{"formula": "W3Y deposited on a-ZrO2", "xc": "ML-r²SCAN", "remark": "a learned potential made the glass; this method failed a lab check", "WF_eff [eV]": 3.6}
{"formula": "crystalline TiNi deposited on a-ZrO2, with 7 interfacial O atoms per nm²", "xc": "ML-r²SCAN", "remark": "a learned potential made the glass; this method failed a lab check", "WF_eff [eV]": 3.8}
{"formula": "largely disordered Hf3Cr on amorphous ZrO2", "xc": "ML-r²SCAN", "remark": "a learned potential made the glass; this method failed a lab check", "WF_eff [eV]": 3.6}
{"formula": "largely disordered AlPt deposited on a-Al2O3", "xc": "ML-r²SCAN", "remark": "a learned potential made the glass; this method failed a lab check", "WF_eff [eV]": 4.2}
{"formula": "Ti3Cu deposited on a-Al2O3", "xc": "ML-r²SCAN", "remark": "a learned potential made the glass; this method failed a lab check", "WF_eff [eV]": 3.8}
{"formula": "crystalline V3Al deposited on a-HfO2", "xc": "ML-r²SCAN", "remark": "a learned potential made the glass; this method failed a lab check", "WF_eff [eV]": 3.8}
{"formula": "Ti3Hf deposited on a-HfSiO4", "xc": "ML-r²SCAN", "remark": "a learned potential made the glass; this method failed a lab check", "WF_eff [eV]": 3.9}
{"formula": "Ti3Zr deposited on a-Al2O3", "xc": "ML-r²SCAN", "remark": "a learned potential made the glass; this method failed a lab check", "WF_eff [eV]": 3.7}
{"formula": "crystalline Ba3Ir on amorphous HfO2 with 2 O/nm² between them", "xc": "ML-r²SCAN", "remark": "a learned potential made the glass; this method failed a lab check", "WF_eff [eV]": 3.3}
{"formula": "W3Sc deposited on a-SiO2", "xc": "ML-r²SCAN", "remark": "a learned potential made the glass; this method failed a lab check", "WF_eff [eV]": 3.6}
{"formula": "crystalline HfTaN2 deposited on a-SiO2", "xc": "ML-r²SCAN", "remark": "a learned potential made the glass; this method failed a lab check", "WF_eff [eV]": 4.5}
{"formula": "Pb3Ca deposited on a-HfSiO4, with 4.5 interfacial O atoms per nm²", "xc": "ML-r²SCAN", "remark": "a learned potential made the glass; this method failed a lab check", "WF_eff [eV]": 4.4}
{"formula": "Au3Al deposited on a-ZrO2", "xc": "ML-r²SCAN", "remark": "a learned potential made the glass; this method failed a lab check", "WF_eff [eV]": 4.2}
{"formula": "Zr3Sn on amorphous SiO2", "xc": "ML-r²SCAN", "remark": "a learned potential made the glass; this method failed a lab check", "WF_eff [eV]": 4.0}
{"formula": "LuZr deposited on a-HfO2", "xc": "ML-r²SCAN", "remark": "a learned potential made the glass; this method failed a lab check", "WF_eff [eV]": 3.3}
{"formula": "crystalline W3Ag deposited on a-ZrO2, with 7 interfacial O atoms per nm²", "xc": "ML-r²SCAN", "remark": "a learned potential made the glass; this method failed a lab check", "WF_eff [eV]": 4.5}